Estimated by a model fitted to DFT

| Crystal | Case | Theory | Kinetic barrier to long-range diffusion [eV] |
|---|---|---|---|
| 4H-SiC | vacancy-mediated Au_Si (V_Si partner) [-1] | estimated r2SCAN | 4.19 |